According to ML-HSE06, on the structure from r2SCAN+U, PdSi$_{2}$O$_{6}$ (P2$_{1}$/c) has an optical dielectric constant of 4.00. According to ML-HSE06 with spin–orbit coupling, AlAs/InP on a (001) In$_{0.4375}$Ga$_{0.5625}$As substrate (remark: this method failed a lab check) has a band offset VBM(AlAs) − VBM(InP) of 0.01 eV. According to ML-hybrid DFT (HSE06), ZnCaVO$_{4}$ (I$\bar{4}$2d) has a predicted bandgap of 2.82 eV. At the ML model of a learned potential level, amorphous strontium silicon oxynitride (Si/(Sr+Si) = 0.38, N/(N+O) = 0.27) shows a mass per unit volume of 3.96 g/cc. According to ML-r2SCAN+rVV10 with HSE06 band edges, a film of CsCl-type TmTl (111) on cubic RbH (100) (remark: this method failed a lab check; 4f levels left out) has a Schottky barrier height for electrons of 0.22 eV. According to ML-HSE06 with spin–orbit coupling, In$_{0.875}$Ga$_{0.125}$As/Si$_{0.875}$Ge$_{0.125}$ on a (001) Al$_{0.8125}$Ga$_{0.1875}$Sb substrate (remark: this method failed a lab check) has a band offset VBM(In$_{0.875}$Ga$_{0.125}$As) − VBM(Si$_{0.875}$Ge$_{0.125}$) of -0.28 eV. At the ML-r2SCAN+rVV10 with HSE06 band edges level, P6/mmm ScB2(0001) on F-43m SiC(110) (remark: this method failed a lab check) shows a Schottky barrier height for electrons of 0.48 eV. According to ML-r2SCAN+rVV10, Te$_{24}$H$_{24}$CdN$_{6}$O$_{4}$ (P$\bar{1}$) has a predicted bandgap of 0.54 eV. According to ML-r2SCAN+rVV10 with HSE06 band edges, the trigonal SrMg$_{2}$Bi$_{2}$ (0001)/hexagonal CaP (10$\bar{1}$0) interface has a band offset VBM(SrMg$_{2}$Bi$_{2}$) − VBM(CaP) of 0.43 eV. According to ML-r2SCAN+rVV10, TlHf5Te10 (P-1) has a predicted bandgap of 0.00 eV. At the ML-r2SCAN+rVV10 with HSE06 band edges level, the tetragonal InGaAs$_{2}$ (001) [zincblende (100)]/half-Heusler YPtSb (110) interface shows a band offset VBM(InGaAs$_{2}$) − VBM(YPtSb) of -0.70 eV. According to ML-r2SCAN+U, MnO₆Ra₂W (Fm3̄m) has a G-modulus of 64 GPa.